Estimates, from a fitted model

# ML-estimated lattice constant c [Å]; ML-estimated bulk modulus [gigapascals]; ML-estimated average atomic volume [Å³]; ML-estimated thermal conductivity κ [W/mK]
rhombohedral Mn0.38Pb0.43Sb1.99Al0.2Te4 [R-3m] 46.91, 36.6, 31.0, 0.80
hexagonal InNi4Dy [P6/mmm] 4.448, 139, 14.62, 17.3
trigonal CoNb2Li2RbS8 [P-3] 9.63, 29.8, 21.9, 1.01
tetragonal Ag0.87InCd0.13Te2 [I-42d] 13.27, 35.3, 32.3, 1.03
trigonal Pd2Al2Ca [P3221] 8.01, 95, 18.70, 44.6
hexagonal MoFeY [P63/mmc] 8.05, 117, 18.14, 7.4
Hf4Al7Te [P-3m1] 9.46, 103, 18.60, 13.8
trigonal Zr0.43Ti0.57Te2 [P-3m1] 7.79, 29.3, 27.9, 4.10
hexagonal Ti2Pt3Ga3 [P63/mcm] 6.05, 178, 15.28, 11.0
I6KOs [R-3] 15.75, 10.5, 39.4, 0.63
hexagonal HoN2 [P6/mmm] 4.705, 169, 11.78, 14.0
hexagonal TaSi2Ir3 [P6/mmm] 4.390, 261, 13.95, 10.5
rhombohedral Ge0.04Sn0.96Au5 [R32] 13.60, 123, 17.79, 35.7
hexagonal Hf0.02Ti0.98 [P63/mmc] 5.51, 104, 17.77, 20.0
hexagonal Mn0.15Zr0.85 [P6/mmm] 5.80, 97, 21.3, 7.2
BaV2Fe3H2O10 [R-3m] 16.62, 96, 11.69, 2.76